ML estimates for materials that may not exist (not first-principles results)

Immm Rb2PtS2(001) on P63/mmc MoTe2(0001) | ML-r2SCAN+rVV10 with HSE06 band edges | conduction offset (film less substrate): 1.7 eV